Estimated by a model fitted to DFT

Compound; Method; Remark; Work of separation [J m⁻²]
film of Nb5N6(0001) on HfPdSn(100); surrogate r2SCAN+rVV10; this method failed a lab check: work of separation; 2.2
Fm-3m Ir(100) on Pnnm PtGe2(110); surrogate r2SCAN+rVV10; -; 3.9